Estimated by a model fitted to DFT

crystal	theory	remark	work of separation W_sep [J m-2]
film of orthorhombic Cu3Sn(001) on cubic TiRu(110)	estimated r2SCAN+rVV10	-	3.15
P63/mmc Pt2Si3(0001) on Pm-3n Mo3Ge(111)	estimated r2SCAN+rVV10	-	4.07
film of β′-NbRu(101) on hexagonal AuSn(10-11)	estimated r2SCAN+rVV10	-	3.06
film of fcc Au(111) on orthorhombic BaTiO3(010)	estimated r2SCAN+rVV10	this method failed a lab check: work of separation	0.74
film of cubic TmAu(110) on monoclinic CuAl(10-1)	estimated r2SCAN+rVV10	-	2.49
film of tetragonal CoPt(001) on tetragonal CuMnAs(100)	estimated r2SCAN+rVV10	-	3.74
film of cubic TaIr3(100) on bcc Cs(100)	estimated r2SCAN+rVV10	-	1.55
CrB-type YSi(010) with a Ca(001) overlayer	estimated r2SCAN+rVV10	this method has passed no lab check, and failed one on pairs that react	1.2
film of hexagonal Ho(0001) on trigonal SiO2(10-10)	estimated r2SCAN+rVV10	this method failed a lab check: work of separation	3.47
P63/mmc NiSb(10-11) on Fm-3m Pd(100)	estimated r2SCAN+rVV10	-	3.49
film of cubic Sr3SnO(110) on hexagonal Co(10-10)	estimated r2SCAN+rVV10	-	1.68
film of rhombohedral Ti5Al2C3(0001) on cubic ScS(100)	estimated r2SCAN+rVV10	-	2.4
film of cubic V3Ge(100) on tetragonal HgCdTe2(001) [zincblende (100)]	estimated r2SCAN+rVV10	this method failed a lab check: work of separation	1.69
film of orthorhombic Zr2Se(110) on WC-type ZrTe(10-11)	estimated r2SCAN+rVV10	-	2.46
film of orthorhombic FeAl3Si2(001) on chalcopyrite-type CuPN2(101)	estimated r2SCAN+rVV10	this method failed a lab check: work of separation	3.14
Fm-3m Yb(100) on I41/a SrMoO4(001)	estimated r2SCAN+rVV10	this method failed a lab check: work of separation	1.23
film of Heusler Co2MnSn(110) on orthorhombic LaYO3(001)	estimated r2SCAN+rVV10	this method failed a lab check: work of separation	1.96
film of fcc Au(111) on cementite-type Cr3C(011)	estimated r2SCAN+rVV10	-	3.52
film of cubic ErAuSn(110) on trigonal BeF2(10-11)	estimated r2SCAN+rVV10	-	1.15
film of tetragonal BaAu2O4(112) on monoclinic ZrSe3(001)	estimated r2SCAN+rVV10	-	1.17
In(101) on Ta2Si(101) (CuAl2 structure)	estimated r2SCAN+rVV10	this method has passed no lab check, and failed one on pairs that react	2.25
film of CsCl-type ThTe(110) on cubic InSb(110)	estimated r2SCAN+rVV10	this method failed a lab check: work of separation	1.08
film of cubic LaRh2(111) on cubic ZrMo2(111)	estimated r2SCAN+rVV10	-	4.7
film of β-Mo2N(001) on cubic K2SnCl6(100)	estimated r2SCAN+rVV10	this method failed a lab check: work of separation	0.57
Ccce AuSn4(010) on I4/mmm Rb2HgO2(001)	estimated r2SCAN+rVV10	this method failed a lab check: work of separation	0.28
film of orthorhombic PtGe(001) on hexagonal Ti(0001)	estimated r2SCAN+rVV10	-	3.79
film of pyrite-type PdAs2(111) on trigonal Sb2Te(0001)	estimated r2SCAN+rVV10	-	1.04
ilmenite-type ZnTiO3(0001) with a RuAl(110) overlayer	estimated r2SCAN+rVV10	this method failed a lab check: a work of adhesion's change between two substrates	1.28
I4/mmm K2MgH4(001) on Fm-3m BaS(100)	estimated r2SCAN+rVV10	-	0.27
I41/amd WB(001) on P6/mmm MgB2(0001)	estimated r2SCAN+rVV10	-	4.68
P21/m Ir4Si5(001) on P63/mmc Tb(10-10)	estimated r2SCAN+rVV10	-	4.05
P63/mmc Li3P(0001) on R-3m KTbS2(0001)	estimated r2SCAN+rVV10	-	0.4